ML estimates for known or invented materials (not first-principles results).

With ML-r²SCAN+rVV10 with HSE06 band edges, we obtain for CoAl (110) on Ta₂O₅ (110) an electron barrier of 1.48 eV. Calculations on Co (0001) on corundum-structured Ga₂O₃ (112̄0) with ML-r²SCAN+rVV10 with HSE06 band edges yield an electron barrier of 0.89 eV. With ML-r²SCAN+rVV10 with HSE06 band edges, we obtain for Au (001) on La₂O₃ (0001) an electron barrier of 3.03 eV. Calculations on Zr (0001) on polar orthorhombic hafnia-structured ZrO₂ (100) with ML-r²SCAN+rVV10 with HSE06 band edges yield an electron barrier of 1.07 eV. With ML-r²SCAN+rVV10 with HSE06 band edges, we obtain for Ag(111) on ZnWO4(010) (wolframite structure) an electron barrier of 0.68 eV. With ML-r²SCAN+rVV10 with HSE06 band edges, we obtain for Ag (001) on BeO (101̄0) an electron barrier of 5.08 eV. Calculations on Ag (111) on CeO₂ (111) with ML-r²SCAN+rVV10 with HSE06 band edges yield an electron barrier of 0.84 eV. Calculations on RuAl (110) on CuAlO₂ (011̄2) with ML-r²SCAN+rVV10 with HSE06 band edges yield an electron barrier of 1.85 eV. With ML-r²SCAN+rVV10 with HSE06 band edges, we obtain for Ni(111) on CaTiO3(100) (orthorhombic perovskite structure) an electron barrier of 0.24 eV. Calculations on Cu3Au(111) on ThO2(111) (fluorite structure) with ML-r²SCAN+rVV10 with HSE06 band edges yield an electron barrier of 2.74 eV. Calculations on Cu₃Au (111) on MgGa₂O₄ (001) with ML-r²SCAN+rVV10 with HSE06 band edges yield an electron barrier of 1.78 eV. Calculations on Pb (001) on CaTiO₃ (001) with ML-r²SCAN+rVV10 with HSE06 band edges yield an electron barrier of 0.31 eV.